Estimated by a model fitted to DFT

Task: estimate the surrogate r2SCAN+rVV10 result for α-Ti3AlC2(0001) on a cubic TaIr3(111) substrate.
Answer: interface separation energy 5.27 J m-2